Surrogate-model predictions

1. 4H-SiC, sulfur-fluorine pair (S(Si)–F(C)): ML-estimated hybrid DFT (HSE06) (remark: shallow levels aren't counted) transition level ε(2+/+) measured from the VBM 1.41 eV
2. beta-Ga2O3, antimony-sulfur pair (Sb(Ga)–S(O)): ML-estimated hybrid DFT (HSE06) (remark: shallow levels aren't counted) transition level ε(6+/4+) measured from the VBM 0.67 eV
3. zinc-blende CdTe (F-43m), Mn on Cd's site next to a vacancy of Te: ML-estimated hybrid DFT (HSE06) (remark: shallow levels aren't counted) transition level ε(+/-) measured from the VBM 1.39 eV
4. cubic Sc2O3 (Ia-3), vacancy-iodine pair (V(O)–I(O)): ML-estimated hybrid DFT (HSE06) (remark: shallow levels aren't counted) transition level ε(2+/+) measured from the VBM 3.88 eV
5. diamond-cubic Ge (Fd-3m), silicon-copper pair (Si(Ge)–Cu(Ge)): ML-estimated hybrid DFT (HSE06) (remark: shallow levels aren't counted) transition level ε(-/3-) measured from the VBM 0.6 eV
6. C (Fd-3m), manganese-silicon pair (Mn(i)–Si(C)): ML-predicted hybrid DFT (HSE06) (remark: shallow levels aren't counted) transition level ε(2+/+) measured from the VBM 1.77 eV
7. wurtzite GaN (P63mc), Re on Ga's site next to Zn on Ga's site: surrogate hybrid DFT (HSE06) (remark: shallow levels aren't counted) transition level ε(0/-) measured from the VBM 3 eV
8. monoclinic HfO2 (P21/c), nitrogen-nitrogen pair (N(i)–N(O)): ML-hybrid DFT (HSE06) (remark: shallow levels aren't counted) transition level ε(4+/2+) measured from the VBM 1.02 eV
9. cubic BAs (F-43m), As on B's site next to Na on B's site: estimated hybrid DFT (HSE06) (remark: shallow levels aren't counted) transition level ε(+/0) measured from the VBM 0.48 eV
10. tetragonal SrTiO3, tantalum-silicon pair (Ta(Sr)–Si(Sr)): estimated hybrid DFT (HSE06) (remark: shallow levels aren't counted) transition level ε(4+/3+) measured from the VBM 2.88 eV
11. Si-I, interstitial vanadium paired with substitutional selenium: surrogate hybrid DFT (HSE06) (remark: shallow levels aren't counted) transition level ε(2+/+) measured from the VBM 0.12 eV
12. hexagonal La2O3, vacancy-tin pair (V(O)–Sn(La)): surrogate hybrid DFT (HSE06) (remark: shallow levels aren't counted) transition level ε(2-/3-) measured from the VBM 4.61 eV
13. baddeleyite (ZrO2), hydrogen-antimony pair (H(i)–Sb(Zr)): estimated hybrid DFT (HSE06) (remark: shallow levels aren't counted) transition level ε(2+/0) measured from the VBM 3.26 eV
14. periclase (MgO), sodium-potassium pair (Na(Mg)–K(Mg)): surrogate hybrid DFT (HSE06) (remark: shallow levels aren't counted) transition level ε(+/0) measured from the VBM 0.29 eV
15. InGaZnO4 (P2/m), magnesium-barium pair (Mg(Ga)–Ba(Ga)), ordered alloy: estimated hybrid DFT (HSE06) (remark: shallow levels aren't counted) transition level ε(2+/+) measured from the VBM 0.02 eV
16. zinc-blende InP (F-43m), Cu on In's site next to interstitial Ni: estimated hybrid DFT (HSE06) (remark: shallow levels aren't counted) transition level ε(-/2-) measured from the VBM 1.08 eV
17. ZB GaAs, magnesium-potassium pair (Mg(Ga)–K(Ga)): ML-predicted hybrid DFT (HSE06) (remark: shallow levels aren't counted) transition level ε(0/-) measured from the VBM 0.21 eV
18. alpha-Al2O3 (R-3c), oxygen-iron pair (O(i)–Fe(Al)): ML-hybrid DFT (HSE06) (remark: shallow levels aren't counted) transition level ε(0/-) measured from the VBM 3.89 eV
19. wurtzite ZnO (P63mc), interstitial Zn next to interstitial Zn: ML-hybrid DFT (HSE06) (remark: shallow levels aren't counted) transition level ε(4+/2+) measured from the VBM 1.99 eV
20. h-BN, beryllium-zirconium pair (Be(i)–Zr(B)): ML-estimated hybrid DFT (HSE06) (remark: shallow levels aren't counted) transition level ε(3+/+) measured from the VBM 1.63 eV
21. bixbyite In2O3 (Ia-3), molybdenum-molybdenum pair (Mo(In)–Mo(In)): ML-estimated hybrid DFT (HSE06) (remark: shallow levels aren't counted) transition level ε(4+/3+) measured from the VBM 1.59 eV
22. zinc-blende SiGe (F-43m), P on Ge's site next to Pt on Si's site, an ordered alloy: ML-estimated hybrid DFT (HSE06) (remark: shallow levels aren't counted) transition level ε(+/0) measured from the VBM 0.28 eV
23. wurtzite AlN (P63mc), lithium-iron pair (Li(Al)–Fe(Al)): estimated hybrid DFT (HSE06) (remark: shallow levels aren't counted) transition level ε(2-/3-) measured from the VBM 4.64 eV
24. α-quartz SiO2 (P3221), Se on O's site next to Sn on Si's site: ML-predicted hybrid DFT (HSE06) (remark: shallow levels aren't counted) transition level ε(0/-) measured from the VBM 6.01 eV